Estimated by a model fitted to DFT

Within ML-HSE06, the (Mo_Al–Si_Al) defect complex in sapphire (alumina) (remark: shallow levels aren't counted) is found to have a transition level above valence band (+2/+1) of 3.97 eV. Mo on Ga's site next to Y on Ga's site in beta-Ga2O3 (C2/m) was studied in surrogate HSE06 (remark: shallow levels aren't counted), where its transition level above valence band (+2/+1) equals 2.03 eV.